# ML estimates for materials that may not exist (not simulated directly)

## GeTiO4 (P-1), I on O's site, in the growth that favours it most
ML-r²SCAN with HSE06 band edges results
remark: further charges may be stable
formation energy with Fermi level in mid gap: 2.55 eV

## tetragonal TlAlAs2 (I-42d)
ML-r²SCANh results
electronic permittivity: 11.9

## Ta12AlInSe6 (Cm)
ML-DFT (r2SCAN) results
formation energy: -0.46 eV/atom

## monoclinic Pt4AgB (C2/c)
ML-DFT (r2SCAN) results
plasma frequency: 4.78 eV

## Cd2ZnTe3 (Cc), Li on Zn's site
ML-hybrid DFT (HSE06) results
remark: further charges may be stable
transition level above valence band (0/-1): 0.03 eV

## crystalline HfMoC2 gate on HfO2
ML-DFT (r2SCAN) results
remark: a learned potential made the glass
unrelaxed work of separation: 1.99 J/m²

## amorphous Pb68Ti19B13 oxide
ML-r²SCAN+rVV10 results
remark: a learned potential made the glass
density: 7.19 g/cm³

## TmLu2Co9 (R-3m)
ML-DFT (r2SCAN) results
remark: 4f levels left out
predicted band gap: 0.00 eV

## Sr2LaBiO6 (R-3m), at 300 K
ML-DFT (r2SCAN) results
isotopically pure lattice thermal conductivity: 1.88 W/(m K)

## tetragonal GeVO4 (I4_1/amd)
ML-hybrid DFT (HSE06) results
formation energy: -2.02 eV/atom

## hexagonal cobalt (Co) (P6/mmm), single rhodium impurity atom
ML-DFT (r2SCAN) results
heat of solution from its element: 0.20 eV

## amorphous Si29.5Lu12O21.7N36.9
ML-r²SCAN+rVV10 results
remark: a learned potential made the glass
formation energy: -1.95 eV/atom

## monoclinic Ba3SrZn6GaCu5 (Cm)
ML-DFT (r2SCAN) results
formation energy: -0.16 eV/atom

## (120)-oriented orthorhombic Ba2SrSi6 surface (Pmc2_1)
ML-RPBE results
adsorption energy of COOH by RPBE: -0.82 eV

## Au2Al2TeS3 (C2), Te vacancy
ML-DD-RSH-CAM results
remark: further charges may be stable
transition level above valence band (0/-1): 1.90 eV

## amorphous Mg16.8Al12.7Hf11.5O58.9
ML-r²SCAN+rVV10 results
remark: a learned potential made the glass
formation energy: -3.30 eV/atom

## Fe(110) on NaF(001) (rock salt type)
ML-r²SCAN+rVV10 results
remark: this method failed a lab check
work of separation: 0.43 J/m²

## amorphous Nb17.8Ba7.9Si7.3O67
ML-r²SCAN+rVV10 results
remark: a learned potential made the glass
Young's modulus: 57 GPa

## rhombohedral Ag6NiF8 (R-3)
ML-hybrid DFT (HSE06) results
predicted band gap: 2.10 eV

## amorphous Si32.7B8.2O21.9N37.2
ML-r²SCAN+rVV10 results
remark: a learned potential made the glass
Young's modulus: 174 GPa

## Ba8Mn8O23 (Amm2)
ML-r²SCAN+U results
mean electron effective mass: 16.5 m_e

## orthorhombic NbInPdRh (Pmmm)
ML-DFT (r2SCAN) results
predicted band gap: 0.00 eV

## monoclinic zirconium triselenide (ZrSe3) (P2_1/m), point defect F_Se
ML-DD-RSH-CAM results
remark: further charges may be stable
transition level above valence band (+1/0): 1.10 eV

## Y6P5 (C2/m)
ML-DFT (PBEsol) results
bulk modulus: 79 GPa